Estimates, from a fitted model

For each compound: ML-estimated band gap [electron-volts]; ML-estimated low-frequency dielectric constant; ML-estimated Young's modulus [GPa]
KNaS0.98O0.02 is 3.10 9 36
NaGdZnSe₃ is 2.64 14 48
Cd₀.₄Zn₀.₆O is 2.71 10 90
Eu₄Ga₅CuSe₁₂ is 1.83 12 55
RbNaWO₄ is 5.28 5.9 38
Al₂VO₃(PO₄) is 3.41 6.1 140
fluorine (F) is 6.13 2.8 9
K₂H₂SnO₄ is 4.15 7.8 50